Estimates, from a fitted model

# ML-estimated heat conductivity [W m⁻¹ K⁻¹]
Au1 Pt1 Sb1, 10.7
Cl8 K2 Lu1 Y1 [I41/a, no. 88], 1.08
Sc0.92Lu1.08Ti2O7, 1.87
Ca0.6Sr0.4F2, 4.12
Ag2 Ge1 Se4 Zn1, 0.59
ordered As0.25Sb0.75In, 6.2
Ca3 Cl2 F4, 3.24
Ba3 F19 K5 Zr2, 1.35
Ba2TaBCo2O8, 1.88
B1 Be1, 91
AlTe, 7.9
Ce1 O1 P1 Se2, 1.23
Bi1 Ru1 Y1, 6.9
B3 Gd1 O10 Sr4, 1.53
LaCd4P12, 1.92
Cu0.55Ag0.4YTe1.7Se0.3, 0.77